ML estimates for real and hypothetical materials (not simulated directly).

ML-HSE run on Sr2BeTe3 in Pnma finished: predicted energy band gap = 2.11 eV
ML-r²SCAN+rVV10 run on cesium chloride (110) on aluminum arsenide (110) (remark: this method failed a lab check) finished: work of separation W_sep = 0.38 J m⁻²